According to ML-r2SCAN meta-GGA, Ce9Hf2TiP4N12 (Cmcm) has a r2SCAN-BTE orientationally averaged lattice thermal conductivity at 300 K in the isotopically pure limit of 6 W/(m·K).
According to ML-r2SCAN meta-GGA, H20C17SN6 (P21/c, #14) (300 K) has a lattice thermal conductivity κ_pure of isotopically pure material of 1.2 W/(m·K).
According to ML-r2SCAN+U, GeS2O6 (P-1, #2) (300 K) has a lattice thermal conductivity κ_pure of isotopically pure material of 6 W/(m·K).
According to ML-r2SCAN meta-GGA, Ag2Ca2Pb2Mg3Ge4Se16 (I-42d, #122) (temperature: 300) has a r2SCAN-BTE orientationally averaged lattice thermal conductivity at 300 K in the isotopically pure limit of 0.32 W/(m·K).
At the ML-r2SCAN+rVV10 level, GaAlSnSe (P21/c, #14) shows a r2SCAN-BTE orientationally averaged lattice thermal conductivity at 300 K in the isotopically pure limit of 6 W/(m·K).
According to ML-r2SCAN+rVV10, CdAlSbTe (Cc) (at 300 K) has a lattice thermal conductivity κ_pure of isotopically pure material of 5 W/(m·K).
According to ML-r2SCAN meta-GGA, YMoO4Br (P-1, #2) (300 K) has a lattice thermal conductivity κ_pure of isotopically pure material of 1.4 W/(m·K).
At the ML-r2SCAN meta-GGA level, Pb2HfO4 (P42/mbc) (at 300 K) shows a lattice thermal conductivity κ_pure of isotopically pure material of 2.6 W/(m·K).